Machine-learning estimates, not calculations

compound & symmetry & case & functional & migration barrier [eV] \\
\hline
ZnO & P63mc & Pt migration by the interstitial mechanism, wurtzite, charge +2 & estimated r²SCAN & 1.23 \\
diamond-cubic carbon & - & migration of the Ba interstitial, q=+2 & ML-estimated r²SCAN & 2.86 \\
fluorite-type calcium difluoride & - & migration of the Cu_Ca–V_Ca pair, q=-1 & ML-estimated HSE06 & 1.9 \\
zircon-type ZrSiO4 & - & migration of the Sb interstitial, q=+5 & ML-estimated r²SCAN & 1.84 \\
SiC & P63mc & In migration by the vacancy mechanism, 4H, on Si's site, paired with a vacancy of Si, charge +1 & surrogate HSE06 & 7.08 \\
zinc monoselenide (ZnSe) & - & migration of the Zr_Zn–V_Zn pair, q=-2 & estimated r²SCAN & 1.65 \\
germanium (Ge) & - & migration of the Sb_Ge–V_Ge pair, q=-1 & ML-estimated r²SCAN & 0.91 \\
Ga2O3 & C2/m & Se migration by the vacancy mechanism, β-phase, on O's site, paired with a vacancy of O, charge 0 & ML-r²SCAN & 3.65 \\
Si3N4 & P63/m & Al migration by the interstitial mechanism, β-phase, charge -1 & ML-r²SCAN & 0.52 \\
aluminium arsenide (AlAs) & - & migration of the Zn interstitial, q=+2 & estimated r²SCAN & 0.53 \\
cuprite red copper oxide & - & migration of the Si interstitial, q=+4 & ML-r²SCAN & 1.08 \\
zincblende zinc monosulfide & - & migration of the Cu_Zn–V_Zn pair, q=-1 & ML-r²SCAN & 1.4 \\
monoclinic zirconium(IV) oxide & - & migration of the W interstitial, q=+1 & ML-predicted HSE06 & 2.92 \\
corundum aluminum(III) oxide & - & migration of the Co interstitial, q=0 & estimated r²SCAN & 1.74 \\
TiO2 & P42/mnm & Sn migration by the interstitial mechanism, rutile, charge +2 & ML-predicted r²SCAN & 1.21 \\
bixbyite scandium sesquioxide & - & migration of the Be interstitial, q=+2 & ML-HSE06 & 1.58 \\